Machine-learning estimates, not calculations

ScGe(111) [Cmcm]/LaRh2(100) [Fd-3m] stack
functional: ML-estimated r2SCAN+rVV10
work per unit area to separate the interface into two free surfaces: 2.92 J/m²